{"formula": "InGaAs2 (110)/TiN interface", "xc": "ML-r2SCAN", "interface energy [J/m²]": 1.82}
{"formula": "CdTe (001)/TaB2 interface", "xc": "ML-r2SCAN", "interface energy [J/m²]": 1.26}
{"formula": "H-terminated diamond (100)/Nb3Au interface", "xc": "ML-r2SCAN", "interface energy [J/m²]": 2.12}
{"formula": "AlGaAs2 (001)/VAu2 interface", "xc": "ML-r2SCAN", "interface energy [J/m²]": 0.73}
{"formula": "GaAs (100)/VRh interface", "xc": "ML-r2SCAN", "interface energy [J/m²]": 0.53}
{"formula": "La on Cd2SeTe(110)", "xc": "ML-r2SCAN", "interface energy [J/m²]": -3.85}
{"formula": "InAlP2 (110)/PtTe2 interface", "xc": "ML-r2SCAN", "interface energy [J/m²]": 0.57}
{"formula": "TaPd3 on CdZnTe2(110)", "xc": "ML-r2SCAN", "interface energy [J/m²]": 0.70}
{"formula": "TiB on InAlAs2(001)", "xc": "ML-r2SCAN", "interface energy [J/m²]": 1.18}
{"formula": "AlGaN2 (10-10)/ZrAl3 interface", "xc": "ML-r2SCAN", "interface energy [J/m²]": 1.12}
{"formula": "F-terminated diamond (110)/TaPd3 interface", "xc": "ML-r2SCAN", "interface energy [J/m²]": -2.84}
{"formula": "Cd2SeTe (001)/Yb3Ge5 interface", "xc": "ML-r2SCAN", "interface energy [J/m²]": -0.27}